Machine-learning estimates for materials that may not exist

Formula, Space group, Functional, Transverse sound speed [km/s]
Y2NiPdO6, Imm2, ML-r2SCAN+U, 3.27
(ClS2)RuF6, P2/c, ML-r2SCAN+rVV10, 1.65
Ti2AlCoCuGe, Imm2, ML-r2SCAN, 3.74
Sr3Zn2Au4, C2/m, ML-r2SCAN, 1.43
trigonal NbTiTeO₆, P3̄1c, ML-r2SCAN, 3.35
monoclinic CrSiTeO₈, P2₁/c, ML-r2SCAN+rVV10, 3.13
rhombohedral Zr₃Zn₄Ga₂Cu₃, R3m, ML-r2SCAN, 2.81
tetragonal RaGdCuO₂(BO₃), P4bm, ML-r2SCAN, 2.83
triclinic C₃₀H₂₀Cd₃N₁₄S₁₂, P1̄, ML-r2SCAN+rVV10, 1.72
triclinic Sr₂Sc₂SO₃, P1, ML-r2SCAN+rVV10, 3.39
LaLuO3, Pnma, ML-r2SCAN, 3.05
monoclinic NaCu₄(VO₄)₃, C2/c, ML-r2SCAN, 2.90
trigonal Sc₃MgAu₂, P3̄, ML-r2SCAN, 2.07
trigonal Bi₄GeO₈, P3̄c1, ML-r2SCAN, 2.04
BaCaAs2O7, P-1, ML-r2SCAN, 2.43
tetragonal SrV₂Pt₂, I4/mmm, ML-r2SCAN, 2.23
tetragonal CrSiSe, P4/nmm, ML-r2SCAN, 2.75
FeCu7Ag21F45, P21/c, ML-r2SCAN+U, 1.63
orthorhombic Ba₂Zn₂In₃SnPd₄, Pmmm, ML-r2SCAN, 1.69
cubic ZnMnFe₄O₈, F4̄3m, ML-r2SCAN+U, 3.68
orthorhombic PtNi₄Os, Cmmm, ML-r2SCAN, 2.75
tetragonal CaHf₃Ta₅C₉, P4̄2₁m, ML-r2SCAN, 4.00
Al8B3Mo8As3, I41/a, ML-r2SCAN, 4.00
triclinic NaCo(SO₄)₂, P1̄, ML-r2SCAN+U, 2.91
hexagonal Ca₂Zn₃Si, P6₃/mmc, ML-r2SCAN, 3.24
hexagonal Pd₃AgIrPtZn₃, P6̄, ML-r2SCAN, 2.03
Sc5Al2InRuAu2, Pbam, ML-r2SCAN, 2.55
tetragonal BiCu₄O₄, I4̄m2, ML-r2SCAN, 1.58
cubic Na₄La₂FePd₃Se₆, P4̄3m, ML-r2SCAN, 1.93
tetragonal Al₂IrO₆, P4₂/mnm, ML-r2SCAN, 4.37
hexagonal Sc₅Sn₃Se, P6₃/mcm, ML-r2SCAN, 3.19
monoclinic Mo₂Se₃, C2/m, ML-r2SCAN, 2.53